Compound & Space group & Case & Theory & Ionisation energy [eV] \\
\hline
YZr$_{15}$O$_{12}$N$_{13}$(0001) & R3 & from the bulk band edges & ML-HSE06 hybrid DFT & 6.40 \\
Rb$_{2}$ClF·2H$_{2}$O(0 1 2) & Pmm2 & from the bulk band edges & ML-HSE06 hybrid DFT & 7.20 \\
Ca$_{2}$SnS$_{4}$(0 1 0) & Pnma & from the bulk band edges & ML-HSE06 hybrid DFT & 6.44 \\
LiNiVO$_{4}$ (lithium nickel vanadate) & C2/c & (0 1 1) slab, from the bulk band edges & ML-HSE06 hybrid DFT & 7.29 \\
Cd$_{2}$Ga$_{2}$O$_{5}$(0 0 1) & Pbca & from the bulk band edges & ML-r2SCAN meta-GGA & 6.56 \\
Ga$_{2}$AlP$_{3}$(1 0 0) & I$\bar{4}$m2 & from the bulk band edges & ML-r2SCAN meta-GGA & 5.67 \\
Ca$_{7}$CdGe$_{16}$O$_{40}$(1 0 0) & Cm & from the bulk band edges & ML-r2SCAN meta-GGA & 6.99 \\
AcSc$_{3}$InFe$_{3}$Te$_{3}$O$_{21}$(0 1 0) & Cc & from the bulk band edges & ML-r2SCAN meta-GGA & 6.75 \\
Si$_{3}$O$_{4}$N$_{2}$H$_{2}$(1 0 2) & I$\bar{4}$2d & from the bulk band edges & ML-HSE06 hybrid DFT & 8.26 \\
BaCo(SeO$_{3}$)$_{2}$(0 3 1) & Pnma & from the bulk band edges & ML-r²SCAN+U & 6.11 \\
CuZnScSe3 & Cm & (010) surface, from the bulk band edges & ML-HSE06 hybrid DFT & 5.51 \\
NaLi7Bi8TeSe7S8 & Cc & (110) surface, from the bulk band edges & ML-r²SCAN+rVV10 & 5.41 \\
KMnSn$_{2}$O$_{8}$(1 0 1) & P4$_{2}$/m & from the bulk band edges & ML-r2SCAN meta-GGA & 6.61 \\
Ca$_{3}$AcN$_{3}$(1 0 1) & Cmcm & from the bulk band edges & ML-r2SCAN meta-GGA & 2.30 \\
GaAsSe(0 1 0) & Pnma & from the bulk band edges & ML-r2SCAN meta-GGA & 5.43 \\
BiLa$_{3}$Te$_{6}$(0001) & R$\bar{3}$m & from the bulk band edges & ML-HSE06 hybrid DFT & 5.91 \\
NaIn$_{3}$S$_{5}$(0 1 0) & Pbam & from the bulk band edges & ML-r²SCAN+rVV10 & 6.45 \\
Cs3Rb2NpO6 & C2/m & (20-3) surface, from the bulk band edges & ML-HSE06 hybrid DFT & 3.79 \\
Ti2NiPtGe2 & Pm & (001) surface, from the bulk band edges & ML-HSE06 hybrid DFT & 4.72 \\
LiTaSiO$_{5}$(0 1 0) & Pnma & from the bulk band edges & ML-HSE06 hybrid DFT & 8.01 \\
SiO$_{2}$ (silicon dioxide) & Cmc2$_{1}$ & (1 0 0) slab, from the bulk band edges & ML-HSE06 hybrid DFT & 10.31 \\
Sn$_{3}$GeO$_{8}$(1 1 $\bar{1}$) & P2 & from the bulk band edges & ML-HSE06 hybrid DFT & 9.07 \\
Fe2GeO2S3 & Pnma & (010) surface, from the bulk band edges & ML-r2SCAN meta-GGA & 6.25 \\
half-Heusler yttrium platinum antimonide(1 1 0) & - & from the bulk band edges & ML-HSE06 hybrid DFT & 3.73 \\